Estimates from a network trained on simulations for materials that may not exist:

Q: What does ML-r2SCAN meta-GGA give for cubic In4SiS4 (Pa-3)?
A: The ΔE to next CB is 0.59 eV.

Task: estimate the ML-r2SCAN meta-GGA result for orthorhombic TlMnAs3S6 (Fdd2).
Answer: ΔE to next CB 0.00 eV

Task: estimate the ML-r2SCAN+rVV10 result for monoclinic CsScGeS4 (P21/m).
Answer: ΔE to next CB 0.25 eV

Q: What does ML-r2SCAN+rVV10 give for orthorhombic strontium indium oxide (SrIn4O7) (Pmmn)?
A: The ΔE to next CB is 1.37 eV.

Q: What does ML-r2SCAN meta-GGA give for CaTiO3 (Amm2)?
A: The ΔE to next CB is 0.20 eV.

Task: estimate the ML-r2SCAN meta-GGA result for monoclinic magnesium diphosphate (C2/m).
Answer: ΔE to next CB 2.13 eV

Q: What does ML-r2SCAN+rVV10 give for monoclinic thallium lead chloride (Tl2PbCl4) (C2/m)?
A: The ΔE to next CB is 0.68 eV.

Task: estimate the ML-r2SCAN meta-GGA result for monoclinic strontium yttrium fluoride (SrY2F8) (C2/m).
Answer: ΔE to next CB 0.44 eV